Approximate values from a learned model:

Compound & Theory & Remark & Valence-band edge of β-Al₁.₅In₀.₂₅Ga₀.₂₅O₃ above that of β-Al₀.₇₅Ga₁.₂₅O₃ [eV] \\
\hline
interface of β-Al₁.₅In₀.₂₅Ga₀.₂₅O₃ with β-Al₀.₇₅Ga₁.₂₅O₃ grown on β-Al₀.₇₅Ga₁.₂₅O₃(010) & an ML model of a dielectric-dependent hybrid+SOC & this method failed a lab check & -0.22 \\
interface of β-Al₁.₅In₀.₂₅Ga₀.₂₅O₃ with β-Al₀.₇₅Ga₁.₂₅O₃ grown on β-AlIn₀.₂₅Ga₀.₇₅O₃(010) & an ML model of a dielectric-dependent hybrid+SOC & this method failed a lab check & -0.23 \\